Surrogate-model predictions

When Zr substituting for Hf complexed with C substituting for Si in zircon-type HfSiO4 is calculated with ML-estimated HSE06 hybrid DFT (remark: shallow levels aren't counted), the transition level above valence band (+1/0) is 0.94 eV.
When Y substituting for Zr complexed with P substituting for Zr in m-ZrO2 is calculated with ML-HSE06 hybrid DFT (remark: shallow levels aren't counted), the transition level below conduction band (+1/0) is 4.54 eV.
We ran surrogate HSE06 hybrid DFT on a Li interstitial defect complexed with Li substituting for Ce in ceria (CeO2) [Fm-3m, no. 225] and found that its binding energy (positive if they attract) (between neutral defects) is 3.53 eV.
When Co migration by the interstitial mechanism in ZnTe [F-43m] (zinc-blende, charge +1) is calculated with surrogate r2SCAN meta-GGA, the migration barrier is 0.49 eV.
When Te substituting for O complexed with Sr substituting for Al in corundum (Al2O3) is calculated with surrogate HSE06 hybrid DFT (remark: shallow levels aren't counted), the transition level above valence band (+5/+4) is 0.22 eV.
We ran estimated r2SCAN meta-GGA on Ta migration by the interstitial mechanism in MoS2 [P63/mmc] (bulk 2H, charge +2) and found that its migration barrier is 1.62 eV.
When Cd on Hf's site next to S on O's site in monoclinic HfO2 [P21/c] is calculated with ML-HSE06 hybrid DFT, the binding energy (positive if they attract) (Cd_Hf(-2) + S_O(+2) → Cd_Hf–S_O(0)) is 1.94 eV.
When a Mn interstitial defect complexed with C substituting for As in GaAs is calculated with surrogate HSE06 hybrid DFT, the binding energy (positive if they attract) (C_As(-1) + Mn_i(+1) → C_As–Mn_i(0)) is 0.61 eV.
When I substituting for P complexed with Al substituting for In in InP is calculated with surrogate HSE06 hybrid DFT, the binding energy (positive if they attract) (between neutral defects) is 0.21 eV.
When Zn on a lattice site complexed with Pt on a lattice site in Ge is calculated with estimated HSE06 hybrid DFT, the binding energy (positive if they attract) (Pt_Ge(+1) + Zn_Ge(-2) + h⁺ → Pt_Ge–Zn_Ge(0)) is 1.03 eV.
When a Cl interstitial defect complexed with Zn substituting for In in cubic In2O3 is calculated with ML-estimated HSE06 hybrid DFT, the binding energy (positive if they attract) (Fermi level at the conduction band's bottom) is 0.93 eV.
When Re substituting for Zn complexed with Mg substituting for Zn in zinc-blende ZnS is calculated with ML-predicted HSE06 hybrid DFT (remark: shallow levels aren't counted), the transition level above valence band (0/-1) is 3.02 eV.
When P on Si's site next to S on O's site in alpha-quartz SiO2 [P3221] is calculated with estimated HSE06 hybrid DFT, the binding energy (positive if they attract) (Fermi level at mid-gap) is 0.24 eV.
We ran estimated HSE06 hybrid DFT on Y substituting for Si complexed with Hf substituting for Si in beta-Si3N4 [P6_3/m, no. 176] and found that its binding energy (positive if they attract) (Hf_Si(0) + Y_Si(0) → Hf_Si–Y_Si(0)) is 0.24 eV.
We ran ML-HSE06 hybrid DFT on an In vacancy defect complexed with Zr substituting for Zn in ZnGaInO4 [P2/m, no. 10] (an ordered alloy) and found that its binding energy (positive if they attract) (Zr_Zn(+2) + v_In(0) → Zr_Zn–v_In(+2)) is 0.28 eV.
When S substituting for C complexed with Ge substituting for C in 3C-SiC is calculated with ML-predicted HSE06 hybrid DFT, the binding energy (positive if they attract) (Fermi level at mid-gap) is -0.11 eV.